Estimates, from a fitted model

# ML-estimated energy of formation [eV/atom]; ML-estimated volume per atom [Å^3]
UP2O9 is -2.66, 14.95
Th3Bi4Se6S6 is -1.17, 26.7
Sc6PuSe11 is -1.89, 23.6
Dy2U3As8 is -1.07, 21.6
Ca2US5 is -1.97, 23.3
ThTe2 is -1.40, 30.8
PuSbS is -1.48, 24.0
UReWO7 is -2.44, 13.55
AmCl2 is -2.38, 26.5
UTi13 is -0.01, 18.03
Th5Au3 is -0.56, 27.2
Pd(UO3)2 is -2.89, 13.56
U0.7Zr0.3H1.96 is -0.48, 10.67
SrPuO3 is -3.45, 15.48
NiPo3 is -0.09, 27.1
AmCd2IO3 is -1.98, 18.62
HgNp2 is -0.10, 24.6
NaNp2Se6 is -1.28, 25.1
Th5Ge3 is -0.77, 26.9
Co2Pa is -0.31, 14.84
Pa3FeAgB3O14 is -2.91, 12.34
Th3TiO8 is -3.92, 14.11
S4SrU is -1.76, 23.7
PuSi2O6 is -3.26, 13.29
NpCd3 (Pm-3m) is -0.15, 23.1
Th5Al3 (P6_3/mcm) is -0.36, 27.9
Sr2UCr4MoO13 is -2.73, 12.16
AgNp2 is 0.02, 23.0
V4UN3 is -1.10, 11.13
Np3SnGaSe7 is -1.34, 25.3